Machine-learning estimates, not calculations

ML-predicted HSE06 hybrid DFT run on monoclinic GaInO4Zn (space group #10), pair made of a S substitutional on O and a Lu substitutional on Ga (SO–LuGa), an ordered alloy (remark: shallow levels aren't counted) finished: transition level above valence band (+4/+2) = 0.66 eV
ML-HSE06 hybrid DFT run on MgO, pair made of a Na interstitial defect and a P substitutional on Mg (Na_i–P_Mg) (remark: shallow levels aren't counted) finished: transition level above valence band (-1/-2) = 6.29 eV
ML-estimated HSE06 hybrid DFT run on α-Al2O3 (space group R-3c), Ca on Al's site next to Te on O's site (remark: shallow levels aren't counted) finished: transition level above valence band (+3/+2) = 1.34 eV
ML-estimated HSE06 hybrid DFT run on cubic BN, pair made of a vanadium interstitial defect and a H interstitial defect (remark: shallow levels aren't counted) finished: transition level above valence band (+3/+2) = 1.17 eV
ML-estimated HSE06 hybrid DFT run on 2H-Se2W, pair made of a H interstitial defect and a Be interstitial defect (H_i–Be_i) (remark: shallow levels aren't counted) finished: transition level above valence band (+3/+1) = 0.17 eV
estimated HSE06 hybrid DFT run on AlN, pair made of a H interstitial defect and an As substitutional on N (H_i–As_N) (remark: shallow levels aren't counted) finished: transition level above valence band (+1/-1) = 3.37 eV
estimated HSE06 hybrid DFT run on rutile GeO2 (space group P42/mnm), As on Ge's site next to interstitial C (remark: shallow levels aren't counted) finished: transition level above valence band (+5/+3) = 0.76 eV
estimated HSE06 hybrid DFT run on cubic O3Y2, pair made of a Zn substitutional on Y and a Ca substitutional on Y (ZnY–CaY) (remark: shallow levels aren't counted) finished: transition level above valence band (+1/0) = 0.72 eV
estimated HSE06 hybrid DFT run on β-Ga2O3 (space group C2/m), Ta on Ga's site next to interstitial Co (remark: shallow levels aren't counted) finished: transition level above valence band (+4/+3) = 1.88 eV
ML-HSE06 hybrid DFT run on baddeleyite (O2Zr), pair made of interstitial O and a Si substitutional on O (O_i–Si_O) (remark: shallow levels aren't counted) finished: transition level above valence band (+4/+2) = 2.59 eV
ML-predicted HSE06 hybrid DFT run on monoclinic HfO2 (space group #14), pair made of an O vacancy and a Si substitutional on O (VO–SiO) (remark: shallow levels aren't counted) finished: transition level above valence band (-2/-3) = 5.66 eV
ML-HSE06 hybrid DFT run on rutile O2Sn (space group #136), pair made of a Fe interstitial defect and a Nb substitutional on Sn (Fe_i–Nb_Sn) (remark: shallow levels aren't counted) finished: transition level above valence band (+3/+2) = 1.61 eV
ML-HSE06 hybrid DFT run on cubic CeO2, pair made of a P substitutional on O and a Mg substitutional on Ce (PO–MgCe) (remark: shallow levels aren't counted) finished: transition level above valence band (+5/+3) = 1.35 eV
ML-HSE06 hybrid DFT run on InP, pair made of a H interstitial defect and a Zr substitutional on In (H_i–Zr_In) (remark: shallow levels aren't counted) finished: transition level above valence band (+2/0) = 0.81 eV
ML-HSE06 hybrid DFT run on SeZn, pair made of a La substitutional on Zn and a Cl substitutional on Se (LaZn–ClSe) (remark: shallow levels aren't counted) finished: transition level above valence band (+2/0) = 2.21 eV
ML-HSE06 hybrid DFT run on molybdenite (MoS2) (space group #194), pair made of a vanadium interstitial defect and a Mo vacancy (remark: shallow levels aren't counted) finished: transition level above valence band (0/-1) = 0.48 eV